According to ML-r²SCAN+rVV10, a (001)-oriented surface of OPdY₃ (Cmcm) has a surface formation energy of 1.31 J/m².